Q: What does ML-DFT (r2SCAN) give for the (01-11) surface of Mn3MoV2 (P-3m1)?
A: The work function Φ is 3.8 eV.